All results below come from a machine-learned surrogate that estimates what the named method would give; none is a calculation or measurement. Some random noise has been added.

Using ML-estimated r2SCAN meta-GGA, we find that the segregation energy per dopant atom for boron at a site normally held by Si at the SiGe(110) face beneath a layer of NbPt2 (relaxed from COD 1523673) (remark: an idealized interface) is -0.5 eV.
Note that the ML-estimated HSE06 hybrid DFT pairing energy (positive if bound) for neutral pair from neutral constituents for Bi on O's site next to interstitial H in bixbyite In2O3 (Ia-3) is about 0.3 eV.
Property: total association energy (energy released when the vacancy and all dopants come together, all species neutral); system: the GaZn2V cluster in silicon-I; ML-estimated HSE06 hybrid DFT value: 4.84 eV.
The entry for BaWO4(001) (scheelite type) coated with Rh(001), with phosphorus at a coverage of 2/3 ML at the boundary (remark: this method failed a lab check: a work of adhesion's change between two substrates) records the ML-estimated r2SCAN+rVV10 relaxed separation work as 0.3 J/m^2.
Result for the a-TiZrO4/Ge(001) heterointerface hosting antimony on the Ge sublattice (remark: an idealized interface; a learned potential made the glass), ML-estimated r2SCAN meta-GGA level, segregation energy: -0.5 eV.
In ML-estimated r2SCAN meta-GGA, the minimum segregation energy (interface minus semiconductor interior, at the most favourable site) associated with the Ti5Sn3/Si(111) interface with the titanium interstitial (remark: an idealized interface) is -2.9 eV.
The ML-estimated r2SCAN+rVV10 prediction for the interfacial work of separation (both surfaces relaxed, impurity retained by the one that binds it more strongly) of O-terminated PdCoO2(0001) (delafossite type) coated with Ru(0001), with 6.3 atoms/nm² of chlorine at the boundary (remark: this method has passed no lab check, and failed one on pairs that react) is 0.6 J/m^2.
In ML-estimated r2SCAN meta-GGA, the interfacial dopant segregation energy associated with platinum at an interstitial site at the buried interface of Ni4B3-covered Si(001) (remark: an idealized interface) is about -2.3 eV.
